Neural-network predictions for possibly hypothetical materials:

CdxZn1−xO (x = 0.125)/AlN heterojunction on a (0001) GaN substrate by ML-HSE06 with spin–orbit coupling (remark: this method failed a lab check) → conduction band offset of the second layer with respect to the first layer 1.72 eV
Ca7Zr9Sb3Pb3N5 (P3m1), (11-20) surface by ML-BEEF-vdW, on RPBE's structures → E_ads(O) from BEEF-vdW -2.71 eV
amorphous Ti–B (58 at.% Ti and 42 at.% B) by ML-r²SCAN (remark: a learned potential made the glass) → formation energy E_f -0.43 eV atom⁻¹
Mg2ZnSc2GaAs3Se3 (Pmm2) by ML-r²SCAN → rigidity modulus 35.7 GPa
amorphous Ge–Se (41 at.% Ge and 59 at.% Se) by an ML model of a learned potential → ρ 4.43 g/cm³
SrZnI4 (Pnma) by ML-r2SCAN+rVV10 → me* 0.68 m_0
amorphous Ga–Ti–N (74 at.% Ga, 10 at.% Ti and 16 at.% N, 2.445 g/cm3) by ML-r2SCAN+rVV10 (remark: a learned potential made the glass) → E-modulus 113 GPa
Hf7Ca8 (P-1), (1-20) surface by ML-r²SCAN → workfunction 2.90 eV
Ba2CoO4 (P1) by ML-r2SCAN+U (remark: without LO-TO splitting) → highest phonon wavenumber at q = 0 (without LO–TO splitting) 704 cm-1
TiOs/F-terminated diamond (111) stack by ML-r²SCAN → interface energy -3.70 J m-2
Tl3U2NpTe6 (C2/m), Co dopant on a Np site (Co_{Np}) by ML-HSE06 (remark: further charges may be stable) → trap level Et − Ev (+1/0) 0.01 eV
Be2Nb2O7 (P-1), neutral O vacancy, O-rich by ML-r2SCAN+rVV10 → E_form 5.91 eV
Ag6Mo10O33 (P-1), interstitial H by ML-HSE06 (remark: further charges may be stable) → trap level Et − Ev (+1/0) 2.10 eV
(H3O)Hg(HF)F3 (P-3m1) by ML-r2SCAN+rVV10 → me* 0.55 m_0
Rb2Tl2PbO6 (C2/m), Rb vacancy by ML-HSE06 (remark: further charges may be stable) → trap level Et − Ev (+1/0) 0.61 eV
amorphous Ti0.51W0.49Ox by ML-r²SCAN (remark: a learned potential made the glass) → zero-frequency dielectric constant 17.0
Ga2GeO5 (Cmcm) by ML-r²SCAN → ε(0) 17.0
amorphous Si0.65Mg0.26Sc0.09Ox by ML-r²SCAN (remark: a learned potential made the glass) → energy of formation -2.98 eV atom⁻¹
ZrNi on Si(111) by ML-r2SCAN with HSE06 band edges (remark: this method failed a lab check) → electron barrier height 0.35 eV
Fe3Y/a-HfO2 interface by ML-r²SCAN (remark: a learned potential made the glass) → work of separation with slabs frozen at the interface geometry 3.12 J m-2
BaNiBi2 (Cmcm) by ML-r2SCAN+rVV10 → rigidity modulus 25.2 GPa
La2HfO5 (Pnma), (100) surface by ML-r2SCAN+rVV10 → surface energy per unit area 1.15 J m-2
Mg27ZnAg18GeSb26 (I-42d) by ML-r²SCAN → average LTC at room temperature excluding isotope scattering, from r2SCAN Boltzmann transport calculations 0.68 W m⁻¹ K⁻¹
LaPt2Co4 (P42/mnm), neutral Co vacancy defect (Vac_{Co}), Co-rich by ML-r²SCAN → E_form 0.94 eV
In2Ir9Sn (P4/mmm) by ML-GGA-PBEsol → rigidity modulus 111 GPa
monolayer MoS2 on Ti(10-11) by ML-r2SCAN+rVV10 with HSE06 band edges (remark: this method failed a lab check) → electron barrier height 1.01 eV
Zn2NiTa2Se8 (C2/c) by ML-r2SCAN+U and HSE06 → ε(0) 14.0
BaLa2Ni (P4/mmm) by ML-r²SCAN → enthalpy of formation -0.06 eV atom⁻¹
As4SnSe7 (Pc) by ML-r²SCAN → ion-clamped dielectric constant 12.6
SrMoCoSi2 (Imm2) by ML-r²SCAN → predicted band gap 0.00 eV
cubic PtP2 (110) covered by cubic TmAu (110) by ML-r2SCAN+rVV10 (remark: this method failed a lab check) → W_sep 2.82 J m-2
SrAl3GeSb3Te5 (P-1), (01-1) surface by ML-r²SCAN → ionization potential 4.99 eV